formula, symmetry, method, remark, result
a-Ge32As25Se43 (at.%), -, ML-r²SCAN with HSE06's shift, a learned potential made the glass; this method failed a lab check, estimated Tauc gap 1.07 eV
Zn3CdMg2Sr3Sb6, Pnma, ML-DFT-r2SCAN, -, estimated band gap 0.41 eV